# Learned estimates of DFT results for possibly hypothetical materials (not simulated directly)

## Au2 B1 Pd3 in Immm
ML-DFT-r2SCAN results
RMS Fermi velocity: 7.9 ×10⁵ m/s

## Rh(001)/Al<sub>2</sub>O<sub>3</sub>(0001) (corundum structure) interface
ML-r²SCAN+rVV10 results
remark: this method failed a lab check
work of adhesion (capped at twice the metal surface energy): 1.55 J/m²

## Bi1 Co7 Ni1 in P-6m2
ML-DFT-r2SCAN results
interband ε<sub>2</sub> at 3 eV: 13.8

## Co2 Ga5 Mn1 Nb16 in Pmmm
ML-DFT-r2SCAN results
lowest Drude plasma frequency: 1.99 eV

## Ba1 Mn1 O1 S1 in Pbcm
ML-DFT-r2SCAN results
maximum phonon frequency: 596 1/cm

## Ta1 Ti15 in Cmmm
ML-DFT-r2SCAN results
absorption cross section per particle volume (C<sub>abs</sub>/V) for a small sphere immersed in water, 400 to 700 nm: 13.3 μm²/μm³

## La3 N3 Ni2 P2 in I4/mmm
ML-DFT-r2SCAN results
interband ε<sub>2</sub> at 1.5 eV: 4.23

## BiInSeS2 in Pnma
ML-HSEsol, of the electrons alone, at long wavelengths results
index of refraction (n): 3.08

## Cr2 O6 Pb1 Sr1 in R3
ML-r²SCAN+U results
logarithmic volume derivative of the magnetic moment: 0.28

## Cs5 F15 Ni4 Sr1 in P6<sub>3</sub>/mmc
ML-r²SCAN+U results
energy offset ΔE to the next same-spin valence band: 0.000 eV

## N2 S1 Si2 Y6 in C2/m
ML-DFT-r2SCAN results
CIE L*: 68.0

## SrCa5Br12 in C2/m
ML-r²SCAN + spin-orbit coupling results
conduction band spin splitting parameter α<sub>c</sub>: 0.0000 eV Å

## Ca1 Ge1 O6 Pt1 in P-31c
ML-DFT-r2SCAN results
heat capacity per unit mass at constant volume and 298 K: 0.412 J/(g K)

## Ca7 Ga4 Pd3 Zr3 in P-4m2
ML-DFT-r2SCAN results
RMS Fermi velocity: 2.33 ×10⁵ m/s

## C<sub>2</sub>H<sub>5</sub>AuO<sub>2</sub> in Pbca
ML-r²SCAN + spin-orbit coupling results
SOC-induced conduction-band spin splitting: 0.0 meV

## Se8 Ti1 Zn6 in Fm-3m, at 300 K
ML-DFT-r2SCAN results
median mean free path of heat carriers: 8.4 nm